Machine-learning estimates, not calculations

When a film of V6Si5(010) on CaMgC2O6(10-14) is calculated with ML-r2SCAN+rVV10 (remark: this method failed a lab check: work of separation), the work of separation per unit area is 1.1 J/m2.
When a film of PdSb2(110) on MgPd(110) is calculated with ML-r2SCAN+rVV10, the work of separation per unit area is 2 J/m2.
We ran ML-r2SCAN+rVV10 on a film of HfB2(11-20) on BaAg2(121) and found that its work of separation per unit area is 2.1 J/m2.
We ran ML-r2SCAN+rVV10 on a film of PtTe(0001) on Ba2ZnSb2(110) (remark: this method failed a lab check: work of separation) and found that its work of separation per unit area is 0.6 J/m2.